Rough figures, taken from calculations and perturbed at random.

This section concerns Ga migration by the interstitial mechanism in GeO2 (P42/mnm, rutile, charge +3), whose upper bound to the energy barrier for migration in three dimensions in approximate DFT (r2SCAN) is 1.8 eV.
Next is Bi in place of As at the interface of Al0.25Ga0.75As on GaAs(001) (1.56×10¹⁴ per cm²), where approximate DFT (r2SCAN) puts the ΔE_seg (GaAs bulk → interface) at 0.04 eV.
Here the electron Schottky barrier shift Δφ_Bn for Ga for Ge in plane 5 (site 3, with 1 Ge and 3 Si as neighbours) at a contact of amorphous Ti0.50(Si,Ge)0.50 on Si0.5Ge0.5, sample 4 is given by approximate HSE06 (VASP, unrelaxed, k points: 2) as 1.0 eV.
[approximate r²SCAN+rVV10] The unrelaxed work of adhesion for the Re(0001)/HfSe2 monolayer contact is 0.94 J/m2.
The segregation energy at the most favorable site obtained with approximate DFT (r2SCAN) for Br-doped Cu at 750 K is about -1.08 eV.
